Crystal & Symmetry & Theory & Result \\
\hline
MgNiPdIn & F-43m, No. 216 & ML-DFT-r2SCAN & bare Drude plasma energy 7.15 eV \\
K₄CuPt₃O₈ & C222₁, No. 20 & ML-DFT-r2SCAN & energy distance to the next-lowest conduction band with the same spin orientation 0.01 eV \\